Crystal; Functional; Remark; Result
Sr0.5Ca0.5TiO3/AgSbO3 on SrTiO3(001); an ML model of a dielectric-dependent hybrid with spin–orbit coupling; this method failed a lab check; valence band offset of Sr0.5Ca0.5TiO3 with respect to AgSbO3 -0.44 eV
BaTiO3/PbZrO3 on BaTiO3(001); an ML model of a dielectric-dependent hybrid with spin–orbit coupling; this method failed a lab check; valence band offset of BaTiO3 with respect to PbZrO3 -0.54 eV
YIn0.75Sc0.25O3/SrSnO3, coherently strained to (001)-oriented SrTiO3; an ML model of a dielectric-dependent hybrid with spin–orbit coupling; this method failed a lab check; valence band offset of YSc0.25In0.75O3 with respect to SrSnO3 0.89 eV
PbTi0.5Sn0.5O3/Sr0.5Pb0.5Zr0.5Hf0.5O3, coherently strained to (001)-oriented BaSnO3; an ML model of a dielectric-dependent hybrid with spin–orbit coupling; this method failed a lab check; valence band offset of PbSn0.5Ti0.5O3 with respect to Sr0.5Pb0.5Zr0.5Hf0.5O3 -0.02 eV
AgNbO3/PbTiO3, coherently strained to (001)-oriented SrZr0.5Sn0.5O3; an ML model of a dielectric-dependent hybrid with spin–orbit coupling; this method failed a lab check; valence band offset of AgNbO3 with respect to PbTiO3 -0.27 eV
NaSbO3/Bi0.5Y0.5ScO3, coherently strained to (001)-oriented Sr0.5Pb0.5Hf0.25Sn0.75O3; an ML model of a dielectric-dependent hybrid with spin–orbit coupling; this method failed a lab check; valence band offset of NaSbO3 with respect to Y0.5Bi0.5ScO3 -1.24 eV
β-AlIn0.25Co0.75O3/β-Al1.5In0.5O3 on β-Ga2O3(−201); an ML model of a dielectric-dependent hybrid with spin–orbit coupling; this method failed a lab check; valence band offset of β-AlIn0.25Co0.75O3 with respect to β-Al1.5In0.5O3 0.06 eV
KNbO3/KSbO3 on La0.5Bi0.5LuO3(001); an ML model of a dielectric-dependent hybrid with spin–orbit coupling; this method failed a lab check; valence band offset of KNbO3 with respect to KSbO3 0.36 eV
PbTi0.25Ge0.75O3/NaTa0.25Sb0.75O3 on KTaO3(001); an ML model of a dielectric-dependent hybrid with spin–orbit coupling; this method failed a lab check; valence band offset of PbTi0.25Ge0.75O3 with respect to NaTa0.25Sb0.75O3 1.40 eV
β-In0.5Al0.5GaO3/β-Ga1.75Al0.25O3, coherently strained to (001)-oriented β-Al0.25In0.25Ga1.5O3; an ML model of a dielectric-dependent hybrid with spin–orbit coupling; this method failed a lab check; valence band offset of β-Al0.5In0.5GaO3 with respect to β-Al0.25Ga1.75O3 0.16 eV
β-AlGa0.5In0.5O3/β-Al1.25In0.5Ga0.25O3, coherently strained to (001)-oriented β-Al1.5In0.5O3; an ML model of a dielectric-dependent hybrid with spin–orbit coupling; this method failed a lab check; valence band offset of β-AlIn0.5Ga0.5O3 with respect to β-Al1.25In0.5Ga0.25O3 0.14 eV
β-Ga1.25Al0.75O3/β-Ga0.75Al1.25O3, coherently strained to (−201)-oriented β-Ga2O3; an ML model of a dielectric-dependent hybrid with spin–orbit coupling; this method failed a lab check; valence band offset of β-Al0.75Ga1.25O3 with respect to β-Al1.25Ga0.75O3 0.16 eV
β-Ga2O3/β-Ga0.5Al1.5O3, coherently strained to (−201)-oriented β-Al1.25Ga0.75O3; an ML model of a dielectric-dependent hybrid with spin–orbit coupling; this method failed a lab check; valence band offset of β-Ga2O3 with respect to β-Al1.5Ga0.5O3 0.42 eV
β-Al0.25In0.5Ga1.25O3/β-Al1.25In0.5Ga0.25O3, coherently strained to (010)-oriented β-Al0.5In0.5GaO3; an ML model of a dielectric-dependent hybrid with spin–orbit coupling; this method failed a lab check; valence band offset of β-Al0.25In0.5Ga1.25O3 with respect to β-Al1.25In0.5Ga0.25O3 0.27 eV
SrGeO3/SrSnO3, coherently strained to (001)-oriented NdScO3; an ML model of a dielectric-dependent hybrid with spin–orbit coupling; this method failed a lab check; valence band offset of SrGeO3 with respect to SrSnO3 0.88 eV
LaYO3/BaTiO3, coherently strained to (001)-oriented KNb0.75Sb0.25O3; an ML model of a dielectric-dependent hybrid with spin–orbit coupling; this method failed a lab check; valence band offset of LaYO3 with respect to BaTiO3 -0.30 eV